Estimated by a model fitted to DFT

1. Y3Al5O12 in Ia-3d, Pd_int in the +2 charge state, garnet: ML-predicted r2SCAN long-range migration barrier 0.95 eV
2. Ge in Fd-3m, mobile interstitial Sb in charge state +2, diamond-cubic: estimated r2SCAN rate-limiting migration barrier 1.18 eV
3. Al2O3 in C2/m, interstitial Sn diffusion, θ-phase, charge +2: ML-estimated r2SCAN rate-limiting migration barrier 1.21 eV
4. litharge-type SnO, Cr in interstitial configuration carrying total charge +3: ML-estimated r2SCAN rate-limiting migration barrier 1.04 eV
5. GaN in P63mc, diffusing Mn interstitials in the +1 charge state, wurtzite: estimated r2SCAN migration barrier 1.22 eV
6. rutile TiO2 in P4_2/mnm, #136, interstitial vanadium diffusion, q=+3: estimated r²SCAN migration barrier 1.1 eV
7. SiC in P63mc, interstitial Sc in charge state +3, 4H: ML-HSE06 migration barrier 2.32 eV
8. crystalline InGaZnO4, with Ga and Zn ordered in rows, H(i) in charge state -1: ML-r2SCAN kinetic barrier to long-range diffusion 1.04 eV
9. fcc Pt, H_i: estimated r2SCAN migration barrier 0.7 eV
10. ZrO2 in P42/nmc, interstitially diffusing W in the +4 charge state, tetragonal: ML-HSE06 energy barrier for diffusion (excluding formation) 2.47 eV
11. Co in P63/mmc, H migration by the vacancy mechanism, hcp, on Co's site, paired with a vacancy of Co: ML-r2SCAN migration barrier 0.55 eV
12. ZnSe in F-43m, diffusing Ti interstitials in the +2 charge state, zinc-blende: ML-estimated r2SCAN energy barrier for diffusion (excluding formation) 1.2 eV
13. LiTaO3 in R3c, Ru_int in the 0 charge state, rhombohedral: ML-predicted r2SCAN kinetic barrier to long-range diffusion 1.39 eV
14. zinc-blende ZnTe, Se on Te moving with a neighbouring V_Te with charge +1: ML-estimated r2SCAN migration barrier 1.76 eV
15. rhombohedral LaAlO3, interstitial Mn atom with charge +2: ML-r2SCAN migration energy 1.42 eV
16. GaAs in F-43m, S interstitial with charge -2, zinc-blende: surrogate HSE06 energy barrier for diffusion (excluding formation) 1.12 eV
17. bulk 2H-WSe2, interstitial Ta with charge +3: surrogate r2SCAN migration enthalpy 1.69 eV
18. SiO2 in P3221, Se migration by the interstitial mechanism, α-quartz, charge 0: ML-r2SCAN migration barrier 0.79 eV
19. TaN in P-6m2, Zr substituting N and migrating via a N vacancy, WC-type: ML-predicted r2SCAN hopping barrier for long-range diffusion 4.92 eV
20. zinc-blende ZnS, interstitially diffusing I with charge +1: ML-r2SCAN migration energy 0.66 eV
21. MgO in Fm-3m, Ti migration by the interstitial mechanism, rock-salt, charge 0: estimated HSE06 migration barrier 0.72 eV
22. bixbyite Sc2O3, +3 state of interstitial Ta: estimated r2SCAN kinetic barrier to long-range diffusion 2.32 eV
23. wurtzite ZnO, Cr atom at an interstitial site, q = +2: surrogate r2SCAN diffusion barrier 0.89 eV
24. ZrSiO4, interstitial C carrying total charge -2, zircon-type: surrogate r2SCAN migration energy 1.24 eV